A fitted model's guesses for materials that may not exist (not simulated directly).

- rhombohedral Sb (space group R3̄m), titanium dissolved at low concentration: ML-r²SCAN+rVV10 solution energy E_sol (elemental solute reference) 0.70 eV
- monoclinic Ag₂Ti₆O₁₃ (space group C2/m): ML-r2SCAN hole effective mass mp* 8.1 m0
- Ba2LaSbO6 (space group Fm-3m), La on Sb's site, in the growth that favours it most: ML-r²SCAN with HSE06 band edges (remark: further charges may be stable) E_form (EF at midgap) 0.85 eV
- AlAs₀.₅Sb₀.₅/In₀.₅Ga₀.₅As heterostructure grown on GaSb(001): ML-HSE06 with spin–orbit coupling (remark: this method failed a lab check) band offset VBM(AlAs₀.₅Sb₀.₅) − VBM(In₀.₅Ga₀.₅As) -0.16 eV
- tetragonal Y₂Ni₄As₃P (space group P4̄m2): ML-r2SCAN enthalpy of formation -0.90 eV/atom
- rhombohedral Eu₂Re₆S₁₁ (space group R3̄c), at 300 K: ML-r2SCAN phonon thermal conductivity of the isotopically pure crystal 1.70 W/m·K
- La2Sn2O7 (space group Imma): an ML model of a calculation of effective masses (r²SCAN on HSE06's structure, without spin-orbit coupling) ⟨mh*⟩ 1.96 m0
- aluminum silicon tantalum titanium oxide glass (Si/(Al+Si+Ta+Ti) = 0.3, Ta/(Al+Si+Ta+Ti) = 0.22, Ti/(Al+Si+Ta+Ti) = 0.07): ML-HSE06 (remark: a learned potential made the glass) estimated bandgap with tail states 4.64 eV